Approximate values from a learned model for materials that may not exist:

MgAlTi(PO4)3 (R3c) by ML-r2SCAN+U and HSE06 => max. e31,f (clamped film) 0.120 C/m2
melilite CoSr$_{2}$Si$_{2}$O$_{7}$ by ML-r2SCAN+U and HSE06 => max. e31,f (clamped film) 0.106 C/m2
HfAg$_{4}$O$_{4}$ (I$\bar{4}$2m, no. 121) by ML-r2SCAN+rVV10 and r2SCAN => max. e31,f (clamped film) 0.314 C/m2
Ag$_{4}$Fe$_{2}$GaInSe$_{8}$ (P1, no. 1) by ML-DFT (r2SCAN) => max. e31,f (clamped film) 0.265 C/m2
SrGaSiH (P3m1) by ML-DFT (r2SCAN) => max. e31,f (clamped film) 0.340 C/m2
NiMnLa$_{8}$S$_{12}$O$_{2}$ (P6$_{3}$mc, no. 186) by ML-r2SCAN and HSE06 => max. e31,f (clamped film) 0.55 C/m2
ZnWTeO6 (P42nm) by ML-PBEsol+U => max. e31,f (clamped film) 0.80 C/m2
InCdCuS$_{3}$ (Cm, no. 8) by ML-DFT (r2SCAN) => max. e31,f (clamped film) 0.339 C/m2
ScNb4Zn8Ga3O24 (P1) by ML-DFT (r2SCAN) => max. e31,f (clamped film) 1.21 C/m2
V$_{2}$Pt$_{2}$SrO$_{8}$ (I4$_{1}$cd, no. 110) by ML-r2SCAN+U and HSE06 => max. e31,f (clamped film) 0.304 C/m2
BiRbBa (F$\bar{4}$3m, no. 216) by ML-DFT (r2SCAN) => max. e31,f (clamped film) 0.086 C/m2
Au$_{6}$Tl$_{4}$Se$_{5}$ (P31m, no. 157) by ML-r2SCAN+rVV10 and r2SCAN => max. e31,f (clamped film) 0.202 C/m2
InSbS (Cm) by ML-r2SCAN+rVV10 and r2SCAN => max. e31,f (clamped film) 0.40 C/m2
Mn$_{3}$BaS$_{2}$O$_{2}$ (Ama2, no. 40) by ML-PBEsol+U => max. e31,f (clamped film) 0.41 C/m2
RbHSeO$_{3}$ (P2$_{1}$2$_{1}$2$_{1}$, no. 19) by ML-DFT (r2SCAN) => max. e31,f (clamped film) 0.117 C/m2
MnCa$_{5}$S$_{6}$ (C2, no. 5) by ML-r2SCAN+rVV10 and r2SCAN => max. e31,f (clamped film) 0.181 C/m2
VBa$_{2}$K$_{3}$SO$_{15}$ (P2$_{1}$, no. 4) by ML-DFT (r2SCAN) => max. e31,f (clamped film) 0.329 C/m2
CdLa$_{4}$OS$_{6}$ (P6$_{3}$mc, no. 186) by ML-r2SCAN and HSE06 => max. e31,f (clamped film) 0.55 C/m2
CeHPo (P$\bar{6}$m2, no. 187) by ML-DFT (r2SCAN) => max. e31,f (clamped film) 0.39 C/m2
Cr$_{2}$YLuO$_{8}$ (F222, no. 22) by ML-r2SCAN+U and HSE06 => max. e31,f (clamped film) 0.254 C/m2
indium monosulfide (InS) (R3m, no. 160) by ML-r2SCAN+rVV10 and r2SCAN => max. e31,f (clamped film) 0.148 C/m2
GaScAg$_{2}$Te$_{2}$Se$_{2}$ (C2, no. 5) by ML-r2SCAN+rVV10 and r2SCAN => max. e31,f (clamped film) 0.289 C/m2
cesium dihydrogen phosphate (CsH$_{2}$PO$_{4}$) (Pna2$_{1}$, no. 33) by ML-DFT (r2SCAN) => max. e31,f (clamped film) 0.101 C/m2
MgSrS2 (P-4m2) by ML-DFT (r2SCAN) => max. e31,f (clamped film) 0.68 C/m2
Ta$_{2}$Th$_{2}$O$_{9}$ (C222$_{1}$, no. 20) by ML-DFT (r2SCAN) => max. e31,f (clamped film) 0.46 C/m2
ZnBaS$_{2}$ (Pmc2$_{1}$, no. 26) by ML-DFT (r2SCAN) => max. e31,f (clamped film) 0.44 C/m2
GaMoPO9 (Aem2) by ML-r2SCAN+U+rVV10 and HSE06 => max. e31,f (clamped film) 0.49 C/m2
GaAuTeSe (Cc, no. 9) by ML-DFT (r2SCAN) => max. e31,f (clamped film) 0.231 C/m2
K2BeHgP2 (P2) by ML-DFT (r2SCAN) => max. e31,f (clamped film) 0.199 C/m2
CaMo2AsO4 (C2) by ML-r2SCAN+U and HSE06 => max. e31,f (clamped film) 1.54 C/m2
MoNa$_{3}$O$_{3}$N (Pmn2$_{1}$, no. 31) by ML-DFT (r2SCAN) => max. e31,f (clamped film) 0.75 C/m2
NbVFe3HO9 (P1) by ML-r2SCAN+U and HSE06 => max. e31,f (clamped film) 0.82 C/m2